Estimates, from a fitted model

Table. ML-estimated Poisson's ratio.
Dy9MnNb3O23 0.28
Pb0.94In0.06Te 0.26
CoCuNi 0.31
Ti2ON2 0.30
cubic Ti0.3Hf0.7N0.96 [Fm-3m, #225] 0.25
La0.45Ho2.55TaO7 0.26
ZnNi2Sb2Te 0.30
Ag2Pt 0.35